Machine-learning estimates, not calculations

{"compound": "I4122 CdAs2(100) on P-1 CaGe2O5(010)", "method": "ML-estimated r2SCAN+rVV10", "work of separation [J/m²]": 0.52}
{"compound": "P63/mmc Tm(0001) on Pm-3m Ti3AlC(110)", "method": "ML-estimated r2SCAN+rVV10", "work of separation [J/m²]": 3.5}
{"compound": "rutile RuO₂(100)/cubic ZrN(100) interface", "method": "ML-estimated r2SCAN+rVV10", "work of separation [J/m²]": 3.04}
{"compound": "tetragonal Pd₄Se(100)/cubic CoAl₂O₄(110) interface", "method": "ML-estimated r2SCAN+rVV10", "remark": "this method failed a lab check: work of separation", "work of separation [J/m²]": 1.62}
{"compound": "hexagonal Cd(101̄1)/orthorhombic KAuO₂(010) interface", "method": "ML-estimated r2SCAN+rVV10", "remark": "this method failed a lab check: work of separation", "work of separation [J/m²]": 0.28}
{"compound": "Fd-3m PrPt2(100) on Im-3m K(111)", "method": "ML-estimated r2SCAN+rVV10", "work of separation [J/m²]": 1.18}
{"compound": "Pm-3m ScPt(111) on Pm-3m HfIr3(110)", "method": "ML-estimated r2SCAN+rVV10", "work of separation [J/m²]": 4.84}
{"compound": "tetragonal YSi₂(001)/orthorhombic Cu₃Sn(021) interface", "method": "ML-estimated r2SCAN+rVV10", "work of separation [J/m²]": 2.06}
{"compound": "fcc Co(100)/trigonal SiO₂(011̄1) interface", "method": "ML-estimated r2SCAN+rVV10", "remark": "this method failed a lab check: work of separation", "work of separation [J/m²]": 1.7}
{"compound": "orthorhombic FeB(110)/tetragonal BaTiO₃(100) interface", "method": "ML-estimated r2SCAN+rVV10", "remark": "this method failed a lab check: work of separation", "work of separation [J/m²]": 1.52}
{"compound": "hexagonal Ru(101̄0)/rhombohedral KErTe₂(0001) interface", "method": "ML-estimated r2SCAN+rVV10", "remark": "this method failed a lab check: work of separation", "work of separation [J/m²]": 0.54}
{"compound": "R-3m YOF(0001) on Cmcm La3TaO7(001)", "method": "ML-estimated r2SCAN+rVV10", "work of separation [J/m²]": 0.75}
{"compound": "P21/c Pt5Se4(001) on P-4m2 AlInP2(112) [zincblende (110)]", "method": "ML-estimated r2SCAN+rVV10", "remark": "this method failed a lab check: work of separation", "work of separation [J/m²]": 0.86}
{"compound": "Ru(0001) on PtSi(011) (MnP structure)", "method": "ML-estimated r2SCAN+rVV10", "remark": "this method has passed no lab check, and failed one on pairs that react", "work of separation [J/m²]": 3.82}
{"compound": "hexagonal Ta₂AlC(0001)/tetragonal Hf₃Ge₂(100) interface", "method": "ML-estimated r2SCAN+rVV10", "work of separation [J/m²]": 4.01}
{"compound": "Tl(0001)/C-terminated WC(0001)", "method": "ML-estimated r2SCAN+rVV10", "remark": "this method has passed no lab check, and failed one on pairs that react", "work of separation [J/m²]": 2.02}
{"compound": "Cmce Bi2TeO6(010) on I41/a ZrGeO4(001)", "method": "ML-estimated r2SCAN+rVV10", "work of separation [J/m²]": 1.37}
{"compound": "Pm-3m ThTe(111) on Pnma Ni2Si(001)", "method": "ML-estimated r2SCAN+rVV10", "work of separation [J/m²]": 3.27}
{"compound": "Pb(111)/Li₂O(110)", "method": "ML-estimated r2SCAN+rVV10", "remark": "this method failed a lab check: a work of adhesion's change between two substrates", "work of separation [J/m²]": 0.51}
{"compound": "Al(001)/NiGe(011)", "method": "ML-estimated r2SCAN+rVV10", "remark": "this method has passed no lab check, and failed one on pairs that react", "work of separation [J/m²]": 2.04}
{"compound": "Fd-3m TiW(100) [bcc (100)] on P63/mmc Ti2AlC(0001)", "method": "ML-estimated r2SCAN+rVV10", "work of separation [J/m²]": 3.73}
{"compound": "Fm-3m CoSi2(110) on Pnnm Pd2B(010)", "method": "ML-estimated r2SCAN+rVV10", "work of separation [J/m²]": 2.93}
{"compound": "tetragonal Si₃Ge(112) [diamond structure (110)]/cubic Cu₃TaS₄(110) interface", "method": "ML-estimated r2SCAN+rVV10", "work of separation [J/m²]": 1.16}
{"compound": "α-Ta(110)/orthorhombic PdGe(101) interface", "method": "ML-estimated r2SCAN+rVV10", "work of separation [J/m²]": 3.99}